Surrogate-model predictions

ScS(100) covered by NbO(100) was studied in surrogate r2SCAN+rVV10, where its ideal work of separation equals 1.48 J/m^2. V3B4(001) covered by YB2(10-11) was studied in surrogate r2SCAN+rVV10, where its ideal work of separation equals 3.83 J/m^2. monoclinic MoO2(10-1) covered by TaSb2(10-1) was studied in surrogate r2SCAN+rVV10, where its ideal work of separation equals 1.08 J/m^2. Sr3SiO(100) covered by TiNiSn(110) was studied in surrogate r2SCAN+rVV10, where its ideal work of separation equals 1.57 J/m^2. Hf3Si2(110) covered by Pd5B2(100) was studied in surrogate r2SCAN+rVV10, where its ideal work of separation equals 4.19 J/m^2. Within surrogate r2SCAN+rVV10, rhombohedral Ga2O3(01-12) covered by GdGaO3(100) is found to have an ideal work of separation of 1.66 J/m^2. MgSiN2(010) covered by BaSe3(001) was studied in surrogate r2SCAN+rVV10, where its ideal work of separation equals 0.77 J/m^2. Within surrogate r2SCAN+rVV10, Pmn21 WTe2(001) on Fm-3m Li2S(111) (remark: this method failed a lab check: work of separation) is found to have an ideal work of separation of 0.28 J/m^2. Within surrogate r2SCAN+rVV10, CaHI(001) covered by ZnSb(010) is found to have an ideal work of separation of 0.15 J/m^2. YTaO4(001) covered by LaTaO4(100) was studied in surrogate r2SCAN+rVV10, where its ideal work of separation equals 1.04 J/m^2. Within surrogate r2SCAN+rVV10, Nb3Te4(10-10) covered by LaCuO3(01-12) is found to have an ideal work of separation of 3.09 J/m^2. KDyS2(10-14) covered by Hf3AlN(021) was studied in surrogate r2SCAN+rVV10 (remark: this method failed a lab check: work of separation), where its ideal work of separation equals 1.5 J/m^2. Within surrogate r2SCAN+rVV10, Nb4N5(100) covered by Cu(111) is found to have an ideal work of separation of 2.13 J/m^2. Within surrogate r2SCAN+rVV10, HfIr3(100) covered by LaRh(010) is found to have an ideal work of separation of 3.99 J/m^2. Within surrogate r2SCAN+rVV10, NaLuS2(0001) covered by Ga2Te5(100) is found to have an ideal work of separation of 0.36 J/m^2. Cu3VSe4(110) covered by Ga2AsP(100) [zincblende (110)] was studied in surrogate r2SCAN+rVV10, where its ideal work of separation equals 0.92 J/m^2. the Ta(110)/TiC(001) interface was studied in surrogate r2SCAN+rVV10 (remark: this method has passed no lab check, and failed one on pairs that react), where its ideal work of separation equals 4.17 J/m^2. PtSb(10-10) covered by Pt2Si(100) was studied in surrogate r2SCAN+rVV10, where its ideal work of separation equals 1.54 J/m^2. Within surrogate r2SCAN+rVV10, I4/mcm Ta2B(001) on F-43m NbFeSb(100) (remark: this method failed a lab check: work of separation) is found to have an ideal work of separation of 4.11 J/m^2. Within surrogate r2SCAN+rVV10, Re(0001) covered by V2AlC(0001) is found to have an ideal work of separation of 5.94 J/m^2. Within surrogate r2SCAN+rVV10, Na(110) on Mo2C(110) (ζ-Fe2N structure) (remark: this method has passed no lab check, and failed one on pairs that react) is found to have an ideal work of separation of 1.38 J/m^2. Within surrogate r2SCAN+rVV10, Fm-3m PbF2(110) on Fm-3m K2Pt(110) is found to have an ideal work of separation of 0.74 J/m^2. Within surrogate r2SCAN+rVV10, F-43m SiC(110) on Pnnm RuAs2(010) is found to have an ideal work of separation of 2.46 J/m^2. LaPd3(110) covered by FeNi3(111) was studied in surrogate r2SCAN+rVV10, where its ideal work of separation equals 3.31 J/m^2.